Rough figures, taken from calculations and perturbed at random.

This section concerns diffusion of Ag-site Pt via Ag vacancies in fcc elemental silver, whose activation energy for diffusion in approximate r2SCAN is about 2.00 eV.
This section concerns Cr migration by the vacancy mechanism in Ta (Im-3m, bcc, on Ta's site, paired with a vacancy of Ta), whose ΔE_m for 3D migration in approximate r2SCAN is 1.39 eV.
[approximate HSE06] The ΔE_m for 3D migration for interstitial S (S_i) diffusion in tetragonal strontium titanium oxide (2+ charge state) is about 1.28 eV.
If you need the dopant energy at the interface relative to that in bulk In0.5Ga0.5As for S in place of As or P at the interface of In0.5Ga0.5As on InP(001) (1.43×10¹⁴ per cm²), approximate HSE06 gives -0.1 eV.
The approximate HSE06 number for the binding energy of the complex (positive means attraction) for C_O^0 + Li_i^1+ -> (C_O-Li_i)^1+ of the C–Li complex (C_O–Li_i) in monoclinic hafnium dioxide (P2_1/c) is 1.0 eV.
Within the approximate r2SCAN (VASP, unrelaxed, cells: 2) approximation, the segregation energy ΔE_seg vs. bulk for As for Ge in plane 4 (site 6, with 2 Ge and 2 Si as neighbours) at a contact of amorphous Ti0.50(Si,Ge)0.50 on Si0.5Ge0.5, wide sample 6 takes the value -0.91 eV.
We consider the In0.5625Al0.4375As0.5Sb0.5/AlSb interface, (001) orientation, at the in-plane lattice constant of GaP0.0625Sb0.9375, for which the approximate HSE06 + spin-orbit coupling conduction band lineup (AlSb measured from In0.5625Al0.4375As0.5Sb0.5) is 0.64 eV.
Approximate HSE06 puts the substitutional impurity energy on the gallium site in the bulk region of In0.5Ga0.5As, referenced to the principal interface site for an interfacial Sc impurity occupying the Al, Ga or In site in the In0.5Al0.5As-on-In0.5Ga0.5As(001) heterostructure (incorporated dose: 1.44x10^14 at/cm2) at 0.0 eV.
Based on approximate r2SCAN, the work of separation W_sep without relaxation for largely disordered BeW/a-HfSiO4, with 2 O/nm² at the interface (remark: a learned potential made the glass) is estimated at about 1.8 J/m^2.
Modelling Fe migration by the vacancy mechanism in Sc2O3 (Ia-3, bixbyite, on Sc's site, paired with a vacancy of Sc, charge -3, unpaired electrons: 5) with approximate HSE06, one finds that the ΔE_m for 3D migration is about 2.3 eV.
Based on approximate HSE06, the binding energy of the complex (positive means attraction) for neutral pair from neutral constituents for Mg on Al's site next to Zn on Al's site in wurtzite AlN (P63mc) is estimated at -0.1 eV.
For a system consisting of Sn for Si in plane 1 (site 2, with 1 Ti and 4 Si as neighbours) at a contact of amorphous Ti0.50Si0.50 on Si, wide sample 9, the approximate HSE06 + spin-orbit coupling electron SBH shift is about -0.07 eV.
Approximate HSE06 | Pb_Ge at the GaAs/Ge(001) heterointerface (incorporated dose: 1.55x10^14 at/cm2) | relative energy when substituting for Ge in the first Ge atomic layer (main interface site = 0) | about 0.0 eV
In the approximate HSE06 description of the Na interstitial at the interface between Ge and the Si(111) substrate (incorporated dose: 1.95x10^14 at/cm2), the segregation energy relative to bulk germanium is about -0.11 eV.
For the Ge–Hf complex (Ge_Si–Hf_Si) in beta-trisilicon tetranitride, we find the approximate HSE06 binding energy of the complex (positive means attraction) for Ge_Si^2- + Hf_Si^0 -> (Ge_Si-Hf_Si)^2- to be 0.71 eV.
